Learned estimates of DFT results for materials that may not exist

We ran ML-r2SCAN with HSE06's shift on amorphous Si0.32Zr0.27Al0.24B0.17OxNy (N/(N+O) = 0.24) (remark: a learned potential made the glass; this method failed a lab check) and found that its predicted Tauc band gap is 4.22 eV.